Estimates for ideal, clean interfaces

| compound | method | remark | work of separation [J/m²] |
|---|---|---|---|
| film of perovskite Ti₃AlC (100) on orthorhombic GaO₂H (100) | ML-r2SCAN+rVV10 | this method failed a lab check: work of separation | 1.4 |